Machine-learning estimates, not calculations

| compound | space group | system | functional | result |
|---|---|---|---|---|
| bixbyite In2O3 | Ia-3 | K on In's site next to Si on In's site | ML-predicted HSE06 | pair binding energy for K$_{\mathrm{In}}$[-] + Si$_{\mathrm{In}}$[+] → (K$_{\mathrm{In}}$–Si$_{\mathrm{In}}$)[0] (positive if bound) 1.32 eV |
| quartz-type GeO$_{2}$ | - | Zr–C defect pair (Zr$_{\mathrm{Ge}}$–C$_{\mathrm{O}}$) | ML-estimated HSE06 | pair binding energy for C$_{\mathrm{O}}$[0] + Zr$_{\mathrm{Ge}}$[0] → (C$_{\mathrm{O}}$–Zr$_{\mathrm{Ge}}$)[0] (positive if bound) -0.55 eV |
| 4H-SiC | P63mc | interstitial H next to interstitial K | surrogate HSE06 | pair binding energy for neutral defects (positive if bound) 2.83 eV |
| baddeleyite (ZrO$_{2}$) | - | Fe–Cu defect pair (Fe$_{\mathrm{i}}$–Cu$_{\mathrm{i}}$) | surrogate HSE06 | pair binding energy for Cu$_{\mathrm{i}}$[2+] + Fe$_{\mathrm{i}}$[+] → (Cu$_{\mathrm{i}}$–Fe$_{\mathrm{i}}$)[3+] (positive if bound) -0.06 eV |
| monoclinic HfO$_{2}$ | P2$_{1}$/c | Ta–Na defect pair (Ta$_{\mathrm{Hf}}$–Na$_{\mathrm{Hf}}$) | ML-estimated HSE06 | pair binding energy for Na$_{\mathrm{Hf}}$[0] + Ta$_{\mathrm{Hf}}$[+] → (Na$_{\mathrm{Hf}}$–Ta$_{\mathrm{Hf}}$)[+] (positive if bound) 0.18 eV |
| α-Al$_{2}$O$_{3}$ | - | Si–Si defect pair (Si$_{\mathrm{O}}$–Si$_{\mathrm{Al}}$) | ML-HSE06 | pair binding energy for Si$_{\mathrm{Al}}$[+] + Si$_{\mathrm{O}}$[-] → (Si$_{\mathrm{Al}}$–Si$_{\mathrm{O}}$)[0] (positive if bound) 1.61 eV |
| HfSiO4 | I41/amd | C on O's site next to Ti on Si's site | surrogate HSE06 | pair binding energy for C$_{\mathrm{O}}$[4+] + Ti$_{\mathrm{Si}}$[0] → (C$_{\mathrm{O}}$–Ti$_{\mathrm{Si}}$)[4+] (positive if bound) 1.48 eV |
| wurtzite BeO | - | vacancy–Zr defect pair (V$_{\mathrm{Be}}$–Zr$_{\mathrm{Be}}$) | ML-HSE06 | pair binding energy for Zr$_{\mathrm{Be}}$[0] + V$_{\mathrm{Be}}$[2-] → (Zr$_{\mathrm{Be}}$–V$_{\mathrm{Be}}$)[2-] (positive if bound) 0.87 eV |
| InGaZnO$_{4}$ | P2/m | Ta–Mn defect pair (Ta$_{\mathrm{Ga}}$–Mn$_{\mathrm{Ga}}$), ordered alloy | surrogate HSE06 | pair binding energy for neutral defects (positive if bound) 0.23 eV |
| GaN | - | Ge–Ca defect pair (Ge$_{\mathrm{Ga}}$–Ca$_{\mathrm{Ga}}$) | ML-HSE06 | pair binding energy for E$_{F}$ at the VBM (positive if bound) 0.23 eV |
| CuAu-I ordered InGaAs$_{2}$ | P-4m2 | O–Cl defect pair (O$_{\mathrm{As}}$–Cl$_{\mathrm{As}}$), ordered alloy | ML-HSE06 | pair binding energy for neutral defects (positive if bound) 0.49 eV |
| β-Ga2O3 | C2/m | Lu on Ga's site next to Ti on Ga's site | ML-estimated HSE06 | pair binding energy for neutral defects (positive if bound) 0.04 eV |